Surrogate-model predictions for real and hypothetical materials (not first-principles results):

We ran ML-r2SCAN on Sr$_{6}$Ce$_{3}$Zn$_{6}$Ir$_{10}$C$_{5}$ [I4/mmm, no. 139] and found that its C$_{33}$ is 145 GPa.
We ran ML-r2SCAN on Ba2Ir6SbP [C2/m] and found that its negative of the ratio of the real to the imaginary part of the permittivity at 633 nm is 0.03.
We ran ML-r2SCAN on a neutral copper vacancy (VCu) in Cu$_{2}$HgSnSe$_{4}$ [I$\bar{4}$2m, no. 121] and found that its M$_{tot}$(with vacancy) − M$_{tot}$(pristine) is 0.002 Bohr magnetons.
When CsKRb4As2 [P-6m2] is calculated with ML-r²SCAN+rVV10, the predicted smallest direct gap is 0.32 eV.
When K$_{2}$HfGeO$_{5}$ [P4/nmm, no. 129] is calculated with ML-r²SCAN shifted to the HSE06 gap, the optical absorption edge at 1 μm⁻¹ (direct transitions only) is 5.94 eV.
We ran ML-r2SCAN on ZnRhPt2 [Cmcm] and found that its average interband contribution to Im(ε) in the 800–2500 nm range is 63.0.
We ran ML-r2SCAN on La$_{2}$Al$_{4}$Cu$_{2}$Ag$_{4}$Sn [Cm, no. 8] and found that its Fermi velocity v$_{F}$ (rms) is 5.72 ×10⁵ m/s.
When Al$_{30}$Ag$_{8}$Te$_{62}$ glass is calculated with ML-r²SCAN+rVV10 (remark: a learned potential made the glass), the avg. bond length is 2.647 Å.
When amorphous Zr54Au38Nb8 oxide is calculated with ML-r²SCAN+rVV10 (remark: a learned potential made the glass), the avg. bond length is 2.148 Å.
We ran ML-HSE06 on BaSm$_{2}$Se$_{4}$ [Pnma, no. 62] (remark: 4f levels left out) and found that its predicted min. direct gap (incl. SOC) is 1.94 eV.
We ran ML-r2SCAN on MgPd$_{4}$In$_{5}$ [I$\bar{4}$2m, no. 121] and found that its ε$_{2}$^inter(0.75 eV) is 42.2.
When SrMnZnFe$_{2}$CuF$_{14}$ [C2/c, no. 15] is calculated with ML-r²SCAN+U, the elastic anisotropy index Aᵁ is 0.63.